crystal & space group & method & ratio of absorption cross-section to particle volume for a small sphere suspended in water at wavelengths of 400 to 700 nm [μm²/μm³] \\
\hline
Ti4GeSiC2 & P-6m2 & ML-r²SCAN & 13.2 \\
Ta$_4$FeZnC$_2$ & P-6m2 & ML-r²SCAN & 13.4 \\
HfRuCuZn & I-4m2 & ML-r²SCAN & 12.5 \\
Zr$_3$Co$_4$Zn$_4$ & Immm & ML-r²SCAN & 13.1 \\
SiCoRu2 & P4/mmm & ML-r²SCAN & 11.4 \\
YPt$_3$Sn & P4mm & ML-r²SCAN & 16.1 \\
CaNi2FeGa4 & R-3m & ML-r²SCAN & 19.7 \\
FeSc & P4/nmm & ML-r²SCAN & 16.8 \\
LaRh$_6$AsSb$_3$ & P-6m2 & ML-r²SCAN & 12.5 \\
Ti$_2$Hf$_2$Mo$_3$ & C2/m & ML-r²SCAN & 11.8 \\
BaCu$_2$Au$_3$ & R-3c & ML-r²SCAN & 24.6 \\
Mg$_6$Zn$_3$In$_3$Ag$_2$Pd$_{16}$ & R-3m & ML-r²SCAN & 26.4 \\
YFePt$_4$Au$_{10}$ & P4/mmm & ML-r²SCAN & 16.8 \\
La8Si5Sb & I-4 & ML-r²SCAN & 14.2 \\
FeNi$_5$Pt$_7$W$_{35}$ & Fm-3 & ML-r²SCAN & 9.7 \\
MnAl$_4$CuNi$_3$Pd$_7$ & P2 & ML-r²SCAN & 18.6 \\